Estimates for ideal, clean interfaces

Calculations on R-3m MoB2(01-12) on R-3m CaGa2As2(10-14) with ML-predicted r2SCAN+rVV10 (remark: this method failed a lab check: work of separation) yield a work per unit area to separate the interface into two free surfaces of 1.82 J/m². Calculations on Ti3AlC2 (0001) on wurtzite CuI (10-10) with ML-predicted r2SCAN+rVV10 (remark: this method failed a lab check: work of separation) yield a work per unit area to separate the interface into two free surfaces of 2.09 J/m². Calculations on Cmcm NbB(001) on P-6m2 NbN(10-11) with ML-predicted r2SCAN+rVV10 yield a work per unit area to separate the interface into two free surfaces of 3.79 J/m². Calculations on ThO2 (110) on MgAl2O4 (110) with ML-predicted r2SCAN+rVV10 yield a work per unit area to separate the interface into two free surfaces of 1.53 J/m². With ML-predicted r2SCAN+rVV10, we obtain for Mo3Si (100) on YbHg (100) a work per unit area to separate the interface into two free surfaces of 2.7 J/m². Calculations on Pna21 CdP2(100) on I-42m Cu2CdSnTe4(101) with ML-predicted r2SCAN+rVV10 yield a work per unit area to separate the interface into two free surfaces of 0.76 J/m². Calculations on F-43m TiNiSn(110) on Pm-3m KMgH3(110) with ML-predicted r2SCAN+rVV10 yield a work per unit area to separate the interface into two free surfaces of 1.76 J/m². Calculations on P63/mmc Hf(10-10) on I4/mcm Cr5B3(112) with ML-predicted r2SCAN+rVV10 yield a work per unit area to separate the interface into two free surfaces of 4.99 J/m². With ML-predicted r2SCAN+rVV10, we obtain for CoGa3 (001) on KN3 (001) (remark: this method failed a lab check: work of separation) a work per unit area to separate the interface into two free surfaces of 0.85 J/m². Calculations on TiAl (110) on In (001) with ML-predicted r2SCAN+rVV10 yield a work per unit area to separate the interface into two free surfaces of 1.98 J/m². With ML-predicted r2SCAN+rVV10, we obtain for TbAs (100) on LaTe (100) a work per unit area to separate the interface into two free surfaces of 1.04 J/m². With ML-predicted r2SCAN+rVV10, we obtain for NbPd3 (001) on Nb3Te (110) a work per unit area to separate the interface into two free surfaces of 4.73 J/m².